Estimated by a model fitted to DFT

[ML-estimated HSE06 hybrid DFT] CuAu-I ordered In₀.₅Ga₀.₅As (P4̄m2), Na–H defect pair (Na_In–Hᵢ), an ordered alloy: Eb (energy released on pairing) for (Na_In–Hᵢ)′ from Na_In′′ + Hᵢ• = 1.09 eV
[ML-predicted HSE06 hybrid DFT] rutile SnO2 (P42/mnm), As on Sn's site next to B on Sn's site: Eb (energy released on pairing) for (As_Sn–B_Sn)• from As_Sn• + B_Sn× = 0.46 eV
[ML-predicted HSE06 hybrid DFT] monoclinic HfO₂ (P2₁/c), P–Si defect pair (P_Hf–Si_Hf): Eb (energy released on pairing) for (P_Hf–Si_Hf)′′′ from P_Hf′ + Si_Hf′′ = 0.48 eV
[ML-estimated HSE06 hybrid DFT] β-Ga₂O₃, Ti–Ti defect pair (Ti_Ga–Ti_Ga): Eb (energy released on pairing) for neutral pair from neutral constituents = 0 eV
[ML-HSE06 hybrid DFT] rock salt MgO, vacancy–Ni defect pair (V_O–Niᵢ): Eb (energy released on pairing) for (V_O–Niᵢ)•• from V_O• + Niᵢ• = 0.34 eV
[estimated HSE06 hybrid DFT] ordered Hf₀.₅Zr₀.₅O₂ (Pc), Cd–Se defect pair (Cd_Hf–Se_O), an ordered alloy: Eb (energy released on pairing) for Fermi level in the middle of the gap = 0.65 eV
[ML-HSE06 hybrid DFT] α-Al2O3 (R-3c), Zr on Al's site next to interstitial Cr: Eb (energy released on pairing) for neutral pair from neutral constituents = 1.34 eV
[estimated HSE06 hybrid DFT] zinc-blende SiGe (F-43m), B on Si's site next to Ga on Ge's site, an ordered alloy: Eb (energy released on pairing) for (B_Si–Ga_Ge)′′ from B_Si′ + Ga_Ge′ = -0.5 eV
[ML-HSE06 hybrid DFT] 2H-MoS₂ (P6₃/mmc), B–Hf defect pair (B_Mo–Hf_Mo): Eb (energy released on pairing) for (B_Mo–Hf_Mo)′′′ from B_Mo′ + Hf_Mo′′ = -0.2 eV
[ML-estimated HSE06 hybrid DFT] diamond-cubic Ge, Fe–Na defect pair (Feᵢ–Naᵢ): Eb (energy released on pairing) for (Feᵢ–Naᵢ)•• from Feᵢ• + Naᵢ• = -0.11 eV
[ML-estimated HSE06 hybrid DFT] 4H-SiC (P63mc), Ag on Si's site next to interstitial H: Eb (energy released on pairing) for (Ag_Si–Hᵢ)′ from Ag_Si′′ + Hᵢ• = 2.35 eV
[ML-estimated HSE06 hybrid DFT] cubic SeZn, C–Lu defect pair (C_Se–Lu_Zn): Eb (energy released on pairing) for Fermi level in the middle of the gap = 1.18 eV
[ML-estimated HSE06 hybrid DFT] cubic In₂O₃, C–S defect pair (C_O–S_O): Eb (energy released on pairing) for (C_O–S_O)•••••••• from C_O•••••• + S_O•• = -2.28 eV
[ML-estimated HSE06 hybrid DFT] Si2N2O (Cmc21), In on Si's site next to interstitial Fe: Eb (energy released on pairing) for neutral pair from neutral constituents = 3.71 eV
[ML-HSE06 hybrid DFT] wurtzite AlN (P6₃mc), As–B defect pair (As_N–B_Al): Eb (energy released on pairing) for (As_N–B_Al)••• from As_N•• + B_Al• = 2.03 eV
[ML-estimated HSE06 hybrid DFT] ZB AsGa, Ge–P defect pair (Ge_Ga–P_As): Eb (energy released on pairing) for (Ge_Ga–P_As)• from Ge_Ga• + P_As× = -0.02 eV